Q: What does ML-r2SCAN+rVV10 give for L21 Co2FeGa (111) deposited on cubic TaN (100)?
A: The work function difference (Co2FeGa minus TaN) is 1.08 eV.

Q: What does ML-r2SCAN+rVV10 give for α-W (100) deposited on hexagonal PtSn (10-10)?
A: The work function difference (W minus PtSn) is -0.11 eV.

Q: What does ML-r2SCAN+rVV10 give for hexagonal Co (0001) deposited on cubic Ta3Al2C (100)?
A: The work function difference (Co minus Ta3Al2C) is 0.81 eV.

Task: estimate the ML-r2SCAN+rVV10 result for P-6m2 NbN(10-12) on Ccce AuSn4(010).
Answer: work function difference (NbN minus AuSn4) -0.35 eV

Task: estimate the ML-r2SCAN+rVV10 result for orthorhombic Pd3S (001) deposited on monoclinic Nb2Se3 (10-1).
Answer: work function difference (Pd3S minus Nb2Se3) -0.09 eV

Task: estimate the ML-r2SCAN+rVV10 result for bcc Cr (111) deposited on Ag3Ge (001) (Pmmn).
Answer: work function difference (Cr minus Ag3Ge) -0.67 eV

Task: estimate the ML-r2SCAN+rVV10 result for P-6m2 WN(10-10) on Pm-3m TaIr3(100).
Answer: work function difference (WN minus TaIr3) 0.06 eV

Task: estimate the ML-r2SCAN+rVV10 result for I4/m Nb4N5(100) on P63/mmc Sr(10-10).
Answer: work function difference (Nb4N5 minus Sr) 0.82 eV

Task: estimate the ML-r2SCAN+rVV10 result for Fm-3m ThGe(100) on P42/mnm IrO2(110).
Answer: work function difference (ThGe minus IrO2) -2.27 eV

Q: What does ML-r2SCAN+rVV10 give for monoclinic TiTe2 (20-1) deposited on cubic Laves phase HfMo2 (110)?
A: The work function difference (TiTe2 minus HfMo2) is 0.98 eV.

Q: What does ML-r2SCAN+rVV10 give for face-centered cubic Ag (111) deposited on hexagonal WN (10-12), fit 4?
A: The work function difference (Ag minus WN) is 0.15 eV.

Q: What does ML-r2SCAN+rVV10 give for Fm-3m Pb(100) on Fm-3m Co2FeGa(100), fit 4?
A: The work function difference (Pb minus Co2FeGa) is -0.39 eV.